Surrogate-model predictions

{"compound": "monoclinic HfO2", "space_group": "P21/c", "system": "N at an interstitial site with the P_O substitutional defect as its nearest neighbour", "method": "ML-estimated HSE06", "pair binding energy at total charge +8 [eV]": -1.08}